Estimated by a model fitted to DFT

compound, theory, remark, W_sep [J/m^2]
cubic LaMg2(100) on a chalcopyrite copper aluminum ditelluride (001) substrate, ML-estimated r2SCAN+rVV10, this method failed a lab check: work of separation, 2.25
bcc tantalum(100) on a cubic LaMg(110) substrate, ML-estimated r2SCAN+rVV10, -, 2.75
wurtz-stannite copper zinc silicon sulfide (110) on a cubic potassium chloride (100) substrate, ML-estimated r2SCAN+rVV10, -, 0.25
Cmcm Pd3S(001) on Pm-3n Nb3Pt(110), ML-estimated r2SCAN+rVV10, -, 4.33
P4/nmm ZrSiSe(001) on P6/mmm NbB2(11-20), ML-estimated r2SCAN+rVV10, -, 0.76
sodium(110)/TaN-terminated ditantalum nitride (10−11) interface, ML-estimated r2SCAN+rVV10, "this method has passed no lab check, and failed one on pairs that react", 1.17
cubic Ni3Ge(110) on a D03 triiron silicide (110) substrate, ML-estimated r2SCAN+rVV10, -, 4.59
tetragonal praseodymium oxybromide (001) on a tetragonal calcium molybdate (001) substrate, ML-estimated r2SCAN+rVV10, -, 0.31
cubic CoGa(110) on a rhombohedral PdCoO2(0001) substrate, ML-estimated r2SCAN+rVV10, -, 4.52
orthorhombic chromium monoboride (021) on a monoclinic molybdenum dioxide (100) substrate, ML-estimated r2SCAN+rVV10, -, 3.23
P63/mmc VP(10-10) on Pnma Mg2SiO4(100), ML-estimated r2SCAN+rVV10, this method failed a lab check: work of separation, 0.53
delafossite PtCoO2(0001) on a trigonal platinum disulfide (0001) substrate, ML-estimated r2SCAN+rVV10, this method failed a lab check: work of separation, 2.72
cubic potassium chloride (110) on a tetragonal Th2N2Te(103) substrate, ML-estimated r2SCAN+rVV10, -, 0.42
cubic TiW(111) [bcc (111)] on an AlB2-type ytterbium disilicide (10-11) substrate, ML-estimated r2SCAN+rVV10, -, 3.68
P3221 SiO2(10-11) on Ibam Ba2ZnBi2(010), ML-estimated r2SCAN+rVV10, -, 1.41
cubic sodium bromide (110) on a tetragonal AlGaAs2(112) [zincblende (110)] substrate, ML-estimated r2SCAN+rVV10, -, 0.66
hexagonal indium nitride (0001)A on a cubic lead sulfide (111) substrate, ML-estimated r2SCAN+rVV10, -, 0.62
tetragonal molybdenum dioxide (001) on a fcc lead(100) substrate, ML-estimated r2SCAN+rVV10, -, 1.04
fcc copper(111) on a hexagonal dihafnium sulfide (10-10) substrate, ML-estimated r2SCAN+rVV10, -, 2.46
Fm-3m Ag(110) on C2/m CuAl(10-1), ML-estimated r2SCAN+rVV10, -, 2.52
monoclinic tantalum diantimonide (20-1) on an orthorhombic CaAg(111) substrate, ML-estimated r2SCAN+rVV10, -, 1.64
P-3m1 ZrTe2(0001) on R-3 CrCl3(0001), ML-estimated r2SCAN+rVV10, this method failed a lab check: work of separation, 0.22
Fd-3m Ge(100) on P-3m1 MgAl2C2(0001), ML-estimated r2SCAN+rVV10, -, 1.2
Fm-3m Ag(110) on F-43m SiGe(110), ML-estimated r2SCAN+rVV10, this method failed a lab check: work of separation, 1.81